# Predictions of a model fitted to DFT for materials that may not exist (not calculations)

Compound, Space group, System, Functional, Surface energy per unit area [J m⁻²]
(11-22)-oriented GdZn3 surface, "P63/mmc, #194", -, ML-r2SCAN, 1.16
ErAu2Al2, P4/nmm, (201) surface, ML-r2SCAN, 1.35